Compound & Symmetry & Functional & Remark & ω$_{max}$(Γ) [1/cm] \\
\hline
PdK$_2$As$_2$S$_5$ & Cmcm & ML-r2SCAN meta-GGA & without LO-TO splitting & 426 \\
yttrium palladium oxide Y$_2$Pd$_2$O$_5$ & C2/m & ML-r2SCAN meta-GGA & without LO-TO splitting & 629 \\
Cs2PaF7 & C2/c & ML-r2SCAN meta-GGA & without LO-TO splitting & 531 \\
barium palladium oxide Ba$_2$PdO$_4$ & P-1 & ML-r2SCAN meta-GGA & without LO-TO splitting & 608 \\
magnesium indium cobalt antimonide Mg$_4$InCo$_8$Sb$_3$ & P-3m1 & ML-r2SCAN meta-GGA & without LO-TO splitting & 294 \\
Ag4GePd3I12O36 & P-1 & ML-r2SCAN meta-GGA & without LO-TO splitting & 813 \\
Y$_4$PC$_2$ & P-4m2 & ML-r2SCAN meta-GGA & without LO-TO splitting & 500 \\
P$_2$Te$_2$S & R-3m & ML-HSE06+D3 & without LO-TO splitting & 339 \\
ScRhGa & Pnma & ML-r2SCAN meta-GGA & without LO-TO splitting & 255 \\
TaLuNiMgO$_6$ & R3 & ML-r²SCAN+U & without LO-TO splitting & 779 \\
Ca$_2$H$_3$B$_5$O$_{11}$ & C2 & ML-r2SCAN meta-GGA & without LO-TO splitting & 3315 \\
strontium magnesium germanide SrMg$_3$Ge$_2$ & C2/m & ML-r2SCAN meta-GGA & without LO-TO splitting & 287 \\
ScIn3Se4 & P21 & ML-r²SCAN+rVV10 & without LO-TO splitting & 279 \\
KV$_9$O$_{12}$F$_6$ & Pmmm & ML-HSE06 hybrid DFT & without LO-TO splitting & 783 \\
SnGeS$_2$ & Cc & ML-r²SCAN+rVV10 & without LO-TO splitting & 326 \\
Y$_3$CuSiAl$_7$ & P6$_3$ & ML-r2SCAN meta-GGA & without LO-TO splitting & 397 \\